ML-HSE06 gives sodium hexafluoroaluminate (R3) an estimated E_g of 9.28 eV. ML-HSE06 predicts that Ti4CaO6 (Cmcm) has an estimated E_g of 0.07 eV. ML-GW (G0W0 from r2SCAN) predicts that cadmium selenide (F-43m) has an estimated E_g of 1.73 eV. ML-HSE06 predicts that Rb4NaI5 (Pc) has an estimated E_g of 4.74 eV. ML-HSE06 predicts that Al6MgSr2Cl24 (Pmm2) has an estimated E_g of 6.41 eV. ML-HSE06 predicts that Nb2EuNaO6 (Fm-3m) has an estimated E_g of 0.00 eV. ML-GW (G0W0 from r2SCAN) gives boron oxide (Cmc21) an estimated E_g of 11.26 eV. ML-DD-r2SCANH with spin-orbit coupling predicts that ZnPbO3 (R3c) has an estimated E_g of 1.46 eV. ML-HSE06 gives Mn3USe4Br10Cl30 (P-1) an estimated E_g of 1.78 eV. ML-HSE06 predicts that Li21Cs3SbN7 (P4/mbm) has an estimated E_g of 1.34 eV. ML-HSE06 gives lead tetragermanate (P321) an estimated E_g of 5.06 eV. ML-HSE06 predicts that Ni3Sr6As2N24 (I4/mmm) has an estimated E_g of 1.43 eV. ML-HSE06 gives PaKGeO5 (C2/c) an estimated E_g of 5.30 eV. ML-HSE06 predicts that Rb6Co2O5 (C2/m) has an estimated E_g of 2.81 eV. ML-HSE06 gives GaZnCa2 (Amm2) an estimated E_g of 0.00 eV. ML-GW (G0W0 from r2SCAN) predicts that Ca5Ge2As6 (Pbam) has an estimated E_g of 0.68 eV. ML-HSE06 predicts that BaCsAsS4 (Pnma) has an estimated E_g of 2.79 eV. ML-HSE06 predicts that WMn3N4 (Pmn21) has an estimated E_g of 2.74 eV. ML-HSE06 gives VCs3Br7 (P4/mbm) an estimated E_g of 1.47 eV. ML-HSE06 gives K3Al5Zn8O17 (P-1) an estimated E_g of 4.04 eV. ML-HSE06 gives HgAg2SiTe4 (I-4) an estimated E_g of 1.09 eV. ML-HSE06 gives BiSeO3Cl (Pnma) an estimated E_g of 4.81 eV. ML-DD-RSH-CAM with spin-orbit coupling gives AlIn2N3 (Cmc21) an estimated E_g of 2.35 eV. ML-HSE06 predicts that CsSb2F7 (P21/c) has an estimated E_g of 5.71 eV.